Machine-learning estimates, not calculations

formula  theory  remark  result
trigonal SnS2(0001) grown on tetragonal CuGaS2(110)  ML-estimated r2SCAN+rVV10  -  ideal work of separation (W_sep) 0.2 J/m2
tetragonal Sr2Nb5O9(001) grown on B1 LiF(100)  ML-estimated r2SCAN+rVV10  this method failed a lab check: work of separation  ideal work of separation (W_sep) 1 J/m2
C54 RuAl2(001) grown on orthorhombic Sb2Se3(100)  ML-estimated r2SCAN+rVV10  -  ideal work of separation (W_sep) 1.1 J/m2
face-centered cubic Th(100) grown on body-centered cubic W(110)  ML-estimated r2SCAN+rVV10  -  ideal work of separation (W_sep) 3.6 J/m2
Pnma NiSi(001) on P6/mmm YCu5(0001)  ML-estimated r2SCAN+rVV10  -  ideal work of separation (W_sep) 3.2 J/m2
hexagonal Ti2AlC(0001) grown on GdFeO3-type SrRuO3(010)  ML-estimated r2SCAN+rVV10  -  ideal work of separation (W_sep) 5.7 J/m2
tetragonal Pd4S(001) grown on tetragonal Si3Ge(110) [diamond structure (100)]  ML-estimated r2SCAN+rVV10  this method failed a lab check: work of separation  ideal work of separation (W_sep) 4 J/m2
orthorhombic Ni2Si(101) grown on rhombohedral CuRhO2(10-14)  ML-estimated r2SCAN+rVV10  this method failed a lab check: work of separation  ideal work of separation (W_sep) 2.7 J/m2
Co(0001)/BeO(10−10) interface  ML-estimated r2SCAN+rVV10  this method failed a lab check: a work of adhesion's change between two substrates  separation work 0.9 J/m2
tetragonal CuAu(110) grown on orthorhombic CuSe2(001)  ML-estimated r2SCAN+rVV10  -  ideal work of separation (W_sep) 1.5 J/m2
R-3m PtTe(0001) on P-3m1 MgI2(01-11)  ML-estimated r2SCAN+rVV10  this method failed a lab check: work of separation  ideal work of separation (W_sep) 0.3 J/m2
cubic Ir(110) grown on cubic CsHgF3(100)  ML-estimated r2SCAN+rVV10  this method failed a lab check: work of separation  ideal work of separation (W_sep) 2.4 J/m2
R32 Ni3S2(01-12) on F-43m ZnSe(110)  ML-estimated r2SCAN+rVV10  this method failed a lab check: work of separation  ideal work of separation (W_sep) 1.2 J/m2
cubic LaAlO3(110) grown on distorted antiperovskite Ca3AsN(100)  ML-estimated r2SCAN+rVV10  -  ideal work of separation (W_sep) 1.1 J/m2
body-centered cubic K(110) grown on cubic YIr2(100)  ML-estimated r2SCAN+rVV10  -  ideal work of separation (W_sep) 1.4 J/m2
Cu(111)/Li3PO4(110) interface  ML-estimated r2SCAN+rVV10  this method failed a lab check: a work of adhesion's change between two substrates  separation work 0.5 J/m2